Surrogate-model predictions

compound  theory  remark  interfacial work of separation [J/m^2]
P-3m1 BaMg2P2(0001) on F-43m SiC(100)  ML-estimated r2SCAN+rVV10  -  2.39
Nb(110) on YPO4(100) (zircon structure)  ML-estimated r2SCAN+rVV10  this method failed a lab check: a work of adhesion's change between two substrates  1.2
MnPd(001) (P4/mmm)/iridium monosilicide (011) (Pnma)  ML-estimated r2SCAN+rVV10  -  3.48
R3m MoS2(0001) on P63/mmc K3Bi(0001)  ML-estimated r2SCAN+rVV10  -  0.43
PrMg(111) (Pm$\bar{3}$m)/pentatungsten trisilicide (110) (I4/mcm)  ML-estimated r2SCAN+rVV10  -  3.02
Fm-3m SnTe(110) on P3121 B2O3(01-11)  ML-estimated r2SCAN+rVV10  -  0.24
copper tantalum selenide (110) (P$\bar{4}$3m)/zinc oxide (11$\bar{2}$0) (P6$_{3}$mc)  ML-estimated r2SCAN+rVV10  -  0.78
HoHg(110) (Pm$\bar{3}$m)/magnesium diboride (10$\bar{1}$1) (P6/mmm)  ML-estimated r2SCAN+rVV10  -  2.21
beryllium(0001)/orthorhombic perovskite-type lanthanum indate (100) stack  ML-estimated r2SCAN+rVV10  this method failed a lab check: a work of adhesion's change between two substrates  1.93
MnIr(112) (P4/mmm)/TiIr$_{3}$(100) (Pm$\bar{3}$m)  ML-estimated r2SCAN+rVV10  -  4.89
P4/mmm TaRu(101) on R-3m KNdS2(10-14)  ML-estimated r2SCAN+rVV10  this method failed a lab check: work of separation  1.35
LaMg(110) (Pm$\bar{3}$m)/silver(111) (Fm$\bar{3}$m)  ML-estimated r2SCAN+rVV10  -  1.98
copper(111) (Fm$\bar{3}$m)/NaInSe$_{2}$(11$\bar{2}$0) (R$\bar{3}$m)  ML-estimated r2SCAN+rVV10  this method failed a lab check: work of separation  1.32
P63/mmc PtSn(10-10) on P-6m2 ZrTe(10-10)  ML-estimated r2SCAN+rVV10  -  0.66
gold(110) (Fm$\bar{3}$m)/yttrium diboride (11$\bar{2}$0) (P6/mmm)  ML-estimated r2SCAN+rVV10  -  3.06
niobium arsenide (101) (I4$_{1}$md)/Ta$_{3}$B$_{2}$(100) (P4/mbm)  ML-estimated r2SCAN+rVV10  -  3.71
Fm-3m Mg2Sn(111) on P4/nmm LaOF(100)  ML-estimated r2SCAN+rVV10  -  1.2
Ti$_{6}$Ge$_{5}$(010) (Ibam)/thallium indium diselenide (110) (I4/mcm)  ML-estimated r2SCAN+rVV10  this method failed a lab check: work of separation  1.56
titanium(0001)/Pd-terminated delafossite-type PdCoO$_{2}$(0001) stack  ML-estimated r2SCAN+rVV10  this method has passed no lab check, and failed one on pairs that react  6.63
niobium carbide (100) (Fm$\bar{3}$m)/barium titanate (11$\bar{2}$0) (R3m)  ML-estimated r2SCAN+rVV10  this method failed a lab check: work of separation  0.96
LuRh$_{2}$(100) (Fd$\bar{3}$m)/dinickel germanide (100) (Pnma)  ML-estimated r2SCAN+rVV10  -  3.36
holmium monosulfide (100) (Fm$\bar{3}$m)/zirconium disilicide (001) (Cmcm)  ML-estimated r2SCAN+rVV10  -  1.55
BaCu$_{2}$S$_{2}$(001) (Pnma)/tin selenide (100) (Pnma)  ML-estimated r2SCAN+rVV10  -  0.69
titanium disilicide (001) (Fddd)/calcium sulfide (100) (Fm$\bar{3}$m)  ML-estimated r2SCAN+rVV10  this method failed a lab check: work of separation  0.96